64.9HfO2–27Nb2O5–8.1Ta2O5 glass (mol%) by ML-r2SCAN+rVV10 (remark: a learned potential made the glass) → per-atom formation energy -3.27 eV atom⁻¹
Bi5S7At (Ibca, #73) by ML-r2SCAN → ε_∞ (r2SCAN) 10.8
P3121 Te(10-10) on F-43m ScPdSb(110), fit 2 by ML-r2SCAN+rVV10 with HSE06 band edges → valence band offset E_v(Te) − E_v(ScPdSb) -0.38 eV
KBaScCl6 (P-31c) by ML-r2SCAN+rVV10 → effective mass of electrons 27.1 mₑ
BaSr2LaSb3 (C2/c, #15) by ML-HSEsol (remark: without LO-TO splitting) → ω_max(Γ) 150 1/cm
H-doped Al at 750 K by ML-r2SCAN → intergranular segregation free energy -0.18 eV
Te0.47Si0.38Zr0.15O1.607N0.262 glass by ML-r2SCAN with HSE06's shift (remark: a learned potential made the glass; this method failed a lab check) → estimated optical band gap E_g from the Tauc plot 3.52 eV
cubic MnSe(100)/hexagonal CuAlO2(10-10) interface by ML-r2SCAN+rVV10 with HSE06 band edges → valence band offset E_v(MnSe) − E_v(CuAlO2) 1.52 eV
Pm-3m ZrRh3(111) on F-43m GaSb(110) by ML-r2SCAN+rVV10 with HSE06 band edges (remark: this method failed a lab check) → φ_Bn 0.39 eV
Zn4Sb3Pt2Au18 (C2/m) by ML-r2SCAN → plasma frequency 4.68 eV
YCoMnSn (F-43m, #216) by ML-r2SCAN → formation enthalpy -0.21 eV atom⁻¹
Cs2Ag2Cu2TaVFe8 (P2_1, #4) by ML-r2SCAN+rVV10 → incompressibility 44.3 GPa
Ge3Sb3Se94 glass by ML-r2SCAN+rVV10 (remark: a learned potential made the glass) → per-atom formation energy 0.06 eV atom⁻¹
LiCuSb2 (10-10) (P-3m1, #164) by ML-r2SCAN → DFT-r2SCAN adsorption energy of atomic oxygen 0.33 eV
orthorhombic MoP2(111) on top of monoclinic ZrO2(11-1) by ML-r2SCAN+rVV10 with HSE06 band edges (remark: this method failed a lab check) → φ_Bn 1.52 eV
Rh7Ir2 (2-1-11) (P-31m, #162) by ML-r2SCAN → electron work function 5.24 eV
CaAu5 on top of 6H-SiC(000-1) by ML-r2SCAN with HSE06 band edges (remark: this method failed a lab check) → φ_Bn 0.94 eV
ZrPdP (Pnma, #62) by ML-r2SCAN (remark: without LO-TO splitting) → ω_max(Γ) 350 1/cm
wolfram (W) (Pm-3n, #223), isolated Si solute atom by ML-r2SCAN → ΔH_sol (elemental solute reference) 0.19 eV
84TeO2–16GeO2 glass (mol%) by ML-r2SCAN with HSE06's shift (remark: a learned potential made the glass; this method failed a lab check) → estimated optical band gap E_g from the Tauc plot 3.65 eV
Ni9VCa2 (Cm, #8) by ML-r2SCAN → formation enthalpy -0.11 eV atom⁻¹
ZnHg2S3 (Cc), (201) surface by ML-RPBE → energy of oxygen adsorption with the revised Perdew–Burke–Ernzerhof (RPBE) functional 2.22 eV
perovskite barium hafnium sulfide by ML-r2SCAN → ε_∞ 7.47
Ga4SiO8 (C2/m, #12), point defect Mn(Ga) by ML-r2SCAN with HSE06 band edges (remark: further charges may be stable) → donor level (+1/0) above E_v 1.95 eV
AgTaO3/KSb0.25Nb0.75O3 heterojunction grown on BaZr0.75Sn0.25O3(001) by an ML model of a dielectric-dependent hybrid with spin–orbit coupling (remark: this method failed a lab check) → conduction band offset E_c(KNb0.75Sb0.25O3) − E_c(AgTaO3) -0.69 eV
Sc6AlBi2 (P-62m, #189) by ML-r2SCAN → estimated VBM–CBM gap 0.00 eV
BaPtCuGa (R3m, #160) by ML-r2SCAN → plasma frequency 5.00 eV
P63mc InN(10-10) on P-3m1 Mg3Sb2(10-11) by ML-r2SCAN+rVV10 with HSE06 band edges → valence band offset E_v(InN) − E_v(Mg3Sb2) -1.36 eV
cubic Fe3Si(100) on top of cubic BAs(110) by ML-r2SCAN+rVV10 with HSE06 band edges (remark: this method failed a lab check) → φ_Bn 1.38 eV
Cu66W34 glass (ρ = 2.086 g/cm³) by ML-r2SCAN+rVV10 (remark: a learned potential made the glass) → per-atom formation energy 0.44 eV atom⁻¹
Y8In5Sn3Te24 (Ima2) by ML-r2SCAN+rVV10 → incompressibility 34.6 GPa
P63mc MoN(10-10) on P63mc AlN(10-10) by ML-r2SCAN+rVV10 (remark: this method failed a lab check) → ideal work of separation 2.82 J/m^2